A fitted model's guesses for possibly hypothetical materials

## Al0.6875Ga0.3125P/In0.25Ga0.75P on In0.25Ga0.75As(001)
ML-HSE06 + SOC results
estimated Eg(Al0.6875Ga0.3125P): 1.5 eV

## In0.25Al0.1875Ga0.5625P/Al0.5In0.5P interface, (001) orientation, at the in-plane lattice constant of AlP
ML-HSE06 + SOC results
estimated Eg(In0.25Al0.1875Ga0.5625P): 2.0 eV

## AlSb0.5625As0.4375/In0.125Al0.3125Ga0.5625As0.1875Sb0.8125 interface, (001) orientation, at the in-plane lattice constant of In0.625Ga0.375As
ML-HSE06 + SOC results
estimated Eg(AlAs0.4375Sb0.5625): 1.5 eV

## In0.0625Al0.9375As0.3125P0.6875/AlP0.9375As0.0625 interface, (001) orientation, at the in-plane lattice constant of GaAs0.125P0.875
ML-HSE06 + SOC results
estimated Eg(In0.0625Al0.9375As0.3125P0.6875): 1.9 eV

## GaSb0.25As0.75/Al0.9375Ga0.0625As0.125P0.875 interface, (001) orientation, at the in-plane lattice constant of GaAs0.4375P0.5625
ML-HSE06 + SOC results
estimated Eg(GaAs0.75Sb0.25): 1.0 eV

## Si0.6875Ge0.1875Sn0.125/Ge0.40625Si0.59375 interface, (001) orientation, at the in-plane lattice constant of Si0.75Ga0.25
ML-HSE06 + SOC results
estimated Eg(Si0.6875Ge0.1875Sn0.125): 0.6 eV

## Zn0.125Cd0.875S0.1875Se0.8125/GaSb interface, (001) orientation, at the in-plane lattice constant of InP
ML-HSE06 + SOC results
estimated Eg(Zn0.125Cd0.875S0.1875Se0.8125): 1.5 eV

## In0.0625Al0.9375As0.4375P0.5625/Al0.125Ga0.875As on GaAs(001)
ML-HSE06 + SOC results
estimated Eg(In0.0625Al0.9375As0.4375P0.5625): 1.9 eV

## ZnS0.5625Te0.4375/MgS0.75Te0.25 on ZnTe(001)
ML-HSE06 + SOC results
estimated Eg(ZnS0.5625Te0.4375): 1.6 eV

## Hg0.3125Zn0.6875S0.125Se0.875/In0.8125Al0.1875As0.875Sb0.125 interface, (001) orientation, at the in-plane lattice constant of In0.5625Al0.4375As
ML-HSE06 + SOC results
estimated Eg(Hg0.3125Zn0.6875S0.125Se0.875): 1.2 eV

## Ge/ZnTe0.1875Se0.8125 interface, (001) orientation, at the in-plane lattice constant of InP
ML-HSE06 + SOC results
estimated Eg(Ge): 0.32 eV

## In0.0625Ga0.9375As0.625P0.375/Al0.5In0.5P interface, (001) orientation, at the in-plane lattice constant of In0.25Ga0.75As
ML-HSE06 + SOC results
estimated Eg(In0.0625Ga0.9375As0.625P0.375): 1.2 eV

## In0.8125Al0.1875P0.875Sb0.125/Al0.375Ga0.625As0.9375Sb0.0625 on InP(001)
ML-HSE06 + SOC results
estimated Eg(In0.8125Al0.1875P0.875Sb0.125): 1.3 eV

## Cd0.625Zn0.375Se/InP interface, (001) orientation, at the in-plane lattice constant of InP
ML-HSE06 + SOC results
estimated Eg(Zn0.375Cd0.625Se): 1.6 eV

## Zn0.375Cd0.625Se/CdSe on Hg0.25Mg0.75Se(110)
ML-HSE06 + SOC results
estimated Eg(Zn0.375Cd0.625Se): 1.6 eV

## Ga0.25In0.75As/GaSb0.9375P0.0625 interface, (110) orientation, at the in-plane lattice constant of InP
ML-HSE06 + SOC results
estimated Eg(In0.75Ga0.25As): 0.47 eV

## Ge/Ge0.875Si0.125 interface, (001) orientation, at the in-plane lattice constant of InP
ML-HSE06 + SOC results
estimated Eg(Ge): 0.31 eV

## ZnTe0.6875Se0.3125/Al0.4375In0.5625As interface, (001) orientation, at the in-plane lattice constant of In0.625Al0.375As
ML-HSE06 + SOC results
estimated Eg(ZnSe0.3125Te0.6875): 1.8 eV

## In0.875Al0.125P/In0.125Ga0.875As on Ge(110)
ML-HSE06 + SOC results
estimated Eg(In0.875Al0.125P): 1.6 eV

## In0.375Ga0.625As0.875Sb0.125/GaSb0.6875P0.3125 interface, (001) orientation, at the in-plane lattice constant of InP
ML-HSE06 + SOC results
estimated Eg(In0.375Ga0.625As0.875Sb0.125): 0.49 eV

## AlAs/Si0.5625Ge0.4375 on Al0.625Ga0.375As(001)
ML-HSE06 + SOC results
estimated Eg(AlAs): 1.9 eV

## Sn0.03125Ge0.96875/Ge0.125Si0.875 interface, (001) orientation, at the in-plane lattice constant of Si0.59Ge0.41
ML-HSE06 + SOC results
estimated Eg(Ge0.96875Sn0.03125): 0.52 eV

## CdS0.0625Se0.9375/In0.875Al0.125P on AlAs0.375Sb0.625(001)
ML-HSE06 + SOC results
estimated Eg(CdS0.0625Se0.9375): 1.4 eV

## In0.1875Al0.3125Ga0.5N/Ga0.3125Al0.6875N interface, (0001) orientation, at the in-plane lattice constant of GaN
ML-HSE06 + SOC results
estimated Eg(In0.1875Al0.3125Ga0.5N): 3.1 eV